ML estimates for possibly hypothetical materials:

1. KTaO3/La0.5Bi0.5Sc0.5In0.5O3 heterojunction, coherently strained to (001)-oriented KTaO3: an ML model of a dielectric-dependent hybrid + SOC (remark: this method failed a lab check) ΔE_c (La0.5Bi0.5Sc0.5In0.5O3 relative to KTaO3) 1.2 eV
2. La4Zn17Ga17 [P21/m]: ML-DFT-r2SCAN modulus of rigidity 44 GPa
3. Br dissolved in Cu at 650 K: ML-DFT-r2SCAN grain boundary segregation free energy -1.1 eV
4. trigonal Ge4Si4B9As8Sb9 [P3m1, #156]: ML-DFT-HSE06 predicted band gap 0.6 eV